crystal; space group; system; functional; remark; result
junction between gallium phosphide and GaAs0.125P0.625Sb0.25 (substrate: GaAs(001)); -; -; ML-HSE06 with spin–orbit coupling; this method failed a lab check; hole barrier from the first layer into the second -0.36 eV
β-BaB2O4(11-20) on a perovskite yttrium chromite (110) substrate; -; -; ML-r²SCAN+rVV10; this method failed a lab check; work of separation 1.49 J/m²
LaCu4Sn6; I-42m; La_Sn–Sn_La double antisite, charge: 0; ML-r²SCAN; -; energy to exchange two nearby atoms 1.20 eV
monolayer ZrS2 on VTe2; -; -; ML-r²SCAN+rVV10; -; unrelaxed work of separation 0.28 J/m²
M'-erbium tantalate; -; (001) surface plane, from the bulk band edges; ML-HSE; 4f levels left out; ionization energy 8.77 eV
Ag2WS4 bilayer; -; -; ML-r²SCAN+rVV10; this method failed a lab check; work of separation 0.232 J/m²
melt-quenched amorphous SnWGaOx (Sn:W:Ga = 74:14:12); -; -; ML-r²SCAN+rVV10; a learned potential made the glass; formation energy -1.83 eV/atom
junction between β-Al0.75Ga1.25O3 and β-In0.25Ga1.75O3 (substrate: β-Al0.5Ga1.5O3(010)); -; -; an ML model of a dielectric-dependent hybrid with spin–orbit coupling; this method failed a lab check; electron barrier from the first layer into the second -1.07 eV
crystalline HfZr/a-Al2O3 stack; -; -; ML-r²SCAN; "a learned potential made the glass; this method failed a lab check"; effective work function 3.63 eV
As2RhNb; P4/mmm; (100) surface plane; ML-r²SCAN+rVV10; -; surface energy 1.22 J/m2
SrNi(SO4)2; R-3; -; ML-r²SCAN; -; static permittivity 8.9
MoNi2; P-3m1; (0001) surface plane; ML-r²SCAN+rVV10; -; surface energy 2.50 J/m2
gallium(III) selenide (Ga2Se3); C2/c; (31-1) surface plane; ML-r²SCAN; -; adsorption energy of CO by r2SCAN -0.47 eV
BaAgAuSnSe4; C2; -; ML-r²SCAN+rVV10; -; bulk modulus 33.6 GPa
K2Mg14Ge3Te9; R3; neutral V_Te, μ_Te at the Te-rich limit; ML-r²SCAN+rVV10; -; defect formation energy 3.88 eV
α-Ga2O3(0001) covered by Zr3In; -; -; ML-r²SCAN with HSE06 band edges; this method failed a lab check; electron barrier -0.04 eV
Zr8GeSi7; P-1; -; ML-r²SCAN; -; bulk modulus 147 GPa
TaCr2Ge2C2; P63/mmc; -; ML-r²SCAN; -; energy of formation -0.12 eV/atom
Ta20FeSi42; P2; -; ML-r²SCAN; -; estimated band gap 0.00 eV
Ba3PbSe2S2; P-1; -; ML-HSE; -; estimated band gap 2.68 eV
LaMgGe; Cmcm; -; ML-r²SCAN; -; estimated band gap 0.00 eV
orthorhombic Bi2TeO6(110) on top of cubic indium phosphide (110); -; -; ML-r²SCAN+rVV10 with HSE06 band edges; -; valence offset (film less substrate) -1.84 eV
amorphous Si75Ti11Mg8Y6 oxide; -; -; ML-HSE; a learned potential made the glass; estimated gap with tail states 4.66 eV
Ga2GeO5; Pnma; interstitial O; ML-HSE; further charges may be stable; transition level above valence band (+1/0) 1.82 eV